B₀.₅₁Si₀.₄₉O₀.₇N₀.₇ glass | ML-r2SCAN+rVV10 (remark: a learned potential made the glass) | E_form -1.8 eV per atom
Hf₀.₇₄La₀.₁₃Zr₀.₁₃O₁.₀₁N₀.₆₂ glass | ML-r2SCAN+rVV10 (remark: a learned potential made the glass) | E_form -2.9 eV per atom
K₂O–MgO glass (41.8 mol% K₂O, 58.2 mol% MgO) | ML-r2SCAN+rVV10 (remark: a learned potential made the glass) | E_form -2.1 eV per atom
Ti₆₇C₈H₂₅ glass (at.%, ρ = 2.160 g/cm³) | ML-r2SCAN+rVV10 (remark: a learned potential made the glass) | E_form -0.2 eV per atom
amorphous Sn83Si10Ga7 oxide | ML-r2SCAN+rVV10 (remark: a learned potential made the glass) | E_form -1.9 eV per atom
amorphous Al52B48 oxide | ML-r2SCAN+rVV10 (remark: a learned potential made the glass) | E_form -2.9 eV per atom
Sb₂₃Te₅₅Se₂₂ glass (at.%) | ML-r2SCAN+rVV10 (remark: a learned potential made the glass) | E_form 0.0 eV per atom
La₂O₃–P₂O₅–SiO₂–Al₂O₃ glass (26.2 mol% La₂O₃, 20.6 mol% P₂O₅, 41.3 mol% SiO₂, 11.9 mol% Al₂O₃) | ML-r2SCAN+rVV10 (remark: a learned potential made the glass) | E_form -3.2 eV per atom
W₇₂Si₂₈ glass (at.%) | ML-DFT-r2SCAN (remark: a learned potential made the glass) | E_form 0.2 eV per atom
amorphous Sn9Ga8Te59S24 | ML-r2SCAN+rVV10 (remark: a learned potential made the glass) | E_form -0.1 eV per atom
SiO₂–La₂O₃–Al₂O₃ glass (78.8 mol% SiO₂, 13.3 mol% La₂O₃, 7.9 mol% Al₂O₃) | ML-r2SCAN+rVV10 (remark: a learned potential made the glass) | E_form -3.2 eV per atom
In₂O₃–SnO₂–Al₂O₃ glass (48.4 mol% In₂O₃, 36.1 mol% SnO₂, 15.6 mol% Al₂O₃) | ML-r2SCAN+rVV10 (remark: a learned potential made the glass) | E_form -2.0 eV per atom
Co₅₄Nb₂₄Ta₂₂ glass (at.%) | ML-DFT-r2SCAN (remark: a learned potential made the glass) | E_form 0.1 eV per atom
amorphous W74Pt14Cu12 | ML-DFT-r2SCAN (remark: a learned potential made the glass) | E_form 0.3 eV per atom
HfO₂–ZrO₂–BaO glass (56 mol% HfO₂, 38 mol% ZrO₂, 6 mol% BaO) | ML-r2SCAN+rVV10 (remark: a learned potential made the glass) | E_form -3.7 eV per atom
P₆Te₉₄ glass (at.%) | ML-r2SCAN+rVV10 (remark: a learned potential made the glass) | E_form 0.2 eV per atom
amorphous Hf32Sr29Ga24Co15 oxide | ML-r2SCAN+rVV10 (remark: a learned potential made the glass) | E_form -3.0 eV per atom
amorphous Hf81Al19 oxynitride with 31% N | ML-r2SCAN+rVV10 (remark: a learned potential made the glass) | E_form -3.0 eV per atom
Si₀.₄₈Al₀.₃₅P₀.₁₇O₁.₇₄N₀.₁₁ glass | ML-r2SCAN+rVV10 (remark: a learned potential made the glass) | E_form -2.8 eV per atom
amorphous Hf36Al30Zr18Mg16 oxide | ML-r2SCAN+rVV10 (remark: a learned potential made the glass) | E_form -3.5 eV per atom
WO₃–ZrO₂–HfO₂–Nb₂O₅ glass (40 mol% WO₃, 30.3 mol% ZrO₂, 21.6 mol% HfO₂, 8.1 mol% Nb₂O₅) | ML-r2SCAN+rVV10 (remark: a learned potential made the glass) | E_form -2.9 eV per atom
Si₀.₅₈B₀.₂₆W₀.₁₆O₀.₈₁N₀.₈₁ glass | ML-r2SCAN+rVV10 (remark: a learned potential made the glass) | E_form -1.8 eV per atom
amorphous Al83Zr9Si8 oxynitride with 33% N | ML-r2SCAN+rVV10 (remark: a learned potential made the glass) | E_form -2.6 eV per atom
Ba₀.₅₅Si₀.₄₅O₁.₃N₀.₁ glass | ML-r2SCAN+rVV10 (remark: a learned potential made the glass) | E_form -3.1 eV per atom
amorphous Pt78P22 oxide | ML-r2SCAN+rVV10 (remark: a learned potential made the glass) | E_form -1.4 eV per atom
Ti₇₇Zr₁₂Ta₁₁ glass (at.%) | ML-DFT-r2SCAN (remark: a learned potential made the glass) | E_form 0.1 eV per atom
SiO₂–TiO₂–B₂O₃ glass (72.3 mol% SiO₂, 21.3 mol% TiO₂, 6.4 mol% B₂O₃) | ML-r2SCAN+rVV10 (remark: a learned potential made the glass) | E_form -3.0 eV per atom
amorphous B87Al13 at 2.431 g/cm³ | ML-r2SCAN+rVV10 (remark: a learned potential made the glass) | E_form 0.2 eV per atom
Al₂O₃–Bi₂O₃–Ta₂O₅ glass (76 mol% Al₂O₃, 19 mol% Bi₂O₃, 5 mol% Ta₂O₅) | ML-r2SCAN+rVV10 (remark: a learned potential made the glass) | E_form -2.9 eV per atom
Sr₅₅C₃₅O₄H₆ glass (at.%, ρ = 2.171 g/cm³) | ML-r2SCAN+rVV10 (remark: a learned potential made the glass) | E_form -0.3 eV per atom
SnO₂–SiO₂–ZnO–MgO glass (55 mol% SnO₂, 20 mol% SiO₂, 13 mol% ZnO, 12 mol% MgO) | ML-r2SCAN+rVV10 (remark: a learned potential made the glass) | E_form -2.1 eV per atom
Al₂O₃–HfO₂–La₂O₃ glass (28.1 mol% Al₂O₃, 51.9 mol% HfO₂, 20 mol% La₂O₃) | ML-r2SCAN+rVV10 (remark: a learned potential made the glass) | E_form -3.6 eV per atom